# Neural-network predictions for possibly hypothetical materials (not first-principles results)

| Compound | Symmetry | Functional | Shear modulus [GPa] |
|---|---|---|---|
| BeMg$_{3}$S$_{4}$ | Pmn2$_{1}$, orthorhombic | ML-r2SCAN | 27.0 |
| Cd$_{2}$Zn$_{3}$Si$_{2}$As$_{7}$P$_{3}$ | C2, monoclinic | ML-r2SCAN+rVV10 | 37.9 |
| Rh$_{6}$Ru$_{2}$Sr$_{3}$Se$_{12}$O$_{40}$ | P$\bar{6}$m2, hexagonal | ML-r2SCAN | 34.7 |
| SnZnK$_{2}$ | P6$_{3}$/mmc, hexagonal | ML-r2SCAN | 11.1 |